Neural-network predictions for possibly hypothetical materials

At the ML-HSE06 + spin-orbit coupling level, Al0.0625Ga0.9375As0.5Sb0.5/In0.5Al0.5As0.8125P0.1875 on GaSb(110) shows an estimated band gap of Al0.0625Ga0.9375As0.5Sb0.5 of 0.307 eV. According to ML-DFT (r2SCAN), Ag9SrBa2 (space group R-3m, #166) has an Im ε_inter at ħω = 5 eV of 4.24. At the ML-DFT (r2SCAN) level, HfMgLi2Te4 (space group I-42m, #121) shows a largest thin-film piezoelectric coefficient e_31,f of 0.152 C m⁻². According to ML-r²SCAN + spin-orbit coupling, C6H6VYO3S (space group P21/c, #14) has a valence-band spin-splitting constant of 0.0000 eV Å. According to ML-DFT (r2SCAN), Pd29Mn11 (space group Pbcn, #60) has a CIE L* of 80.8. At the ML-DFT (r2SCAN) level, Ta4N3 (space group C2/m, #12) shows a mean acoustic wave velocity of 3.65 km s⁻¹. At the ML-r²SCAN+rVV10 shifted to the HSE06 gap level, Tc3WSe4S4 (space group P3m1, #156) shows a refractive index perpendicular to the c axis at 589 nm of 4.95. At the ML-DFT (r2SCAN) level, In6YLa (space group P-6m2, #187) shows an elastic anisotropy index Aᵁ of 0.178.